Estimates from a network trained on simulations for materials that may not exist.

Al3Po2 (Pmma) by ML-DFT-r2SCAN → shear modulus 12.7 GPa